Estimates, from a fitted model

For each compound: ML-estimated polycrystalline bulk modulus [GPa]; ML-estimated highest phonon frequency ω_max [cm⁻¹]; ML-estimated atomic volume [Å³]
GdMoO₄Cl | 62 870 17.37
InCl3 | 13.4 310 26.5
Cu₂BrO₃ [P2₁/c] | 39.5 660 14.84
CoSbY | 98 230 20.2
CeHfAlC | 102 620 18.94
DyHg₁.₈Er₁.₂ | 72 130 25.1
F₁.₈₅Br₀.₁₅ | 7.9 910 14.50
Na7NbAs4 | 26.5 300 25.2
Nd2YO2 | 64 390 22.1
Pr₁.₉₉Ti₀.₀₁N₂.₅₆₆ | 115 690 16.59
TaCr₂SbO₈ | 195 860 10.74
NaIn(CO₃)₂ | 68 1500 11.25
NaMnO₃ | 66 770 11.81
Al₂Ga₆O | 67 410 18.00
Er₃ZnH₄CO₆ | 105 2300 10.36
AlSiMo | 175 450 14.27
KNdSiO₄ | 87 930 14.08
LiN6 | 18.3 2300 11.77
NiMnCr₂O₆ | 174 680 9.71
Mn(CoS₂)₂ | 97 390 15.87
K₂PtO₃ | 68 600 15.51
Nd₂SeO₆ | 125 820 13.66
BiSeCl | 30.0 230 27.4
NaVSO₅ | 47.0 1200 12.16